Machine-learning estimates, not calculations

Q: What does ML-r²SCAN+rVV10 give for Pm-3n Mo3Ga(100) on Pmc21 InGaN2(010) [wurtzite (10-10)] (remark: this method failed a lab check: work of separation)?
A: The work of separation is 3 J/m2.

Task: estimate the ML-r²SCAN+rVV10 result for a tetragonal tantalum dioxide (100)/tetragonal Ti$_3$Ge(101) junction.
Answer: work of separation 2.68 J/m2

Task: estimate the ML-r²SCAN+rVV10 result for a hexagonal ZrNi$_3$(10-10)/orthorhombic magnesium germanium nitride (100) junction (remark: this method failed a lab check: work of separation).
Answer: work of separation 2.98 J/m2

Q: What does ML-r²SCAN+rVV10 give for a potassium(110)/Sc-terminated scandium diboride (11−21) (aluminium diboride structure) stack (remark: this method has passed no lab check, and failed one on pairs that react)?
A: The work of separation is 0.57 J/m2.